Estimates from a network trained on simulations.

With ML-r²SCAN+rVV10, we obtain for Cr3GaAs16Se6S17 (P21) a m*_DOS (electrons) of 2.7 m0.